Machine-learning estimates for known or invented materials

Sr2SiSb4S10 in P42/mbc / ML-r²SCAN+rVV10 / mean phonon frequency: 191 cm-1